Approximate values from a learned model for real and hypothetical materials (not first-principles results)

ML-HSE06 + SOC run on InxGa1−xAs (x = 0.3125)/In0.4375Al0.5625As0.75P0.25 heterojunction, pseudomorphic on GaAs(001) (remark: this method failed a lab check) finished: electron barrier from the first layer into the second = 0.5 eV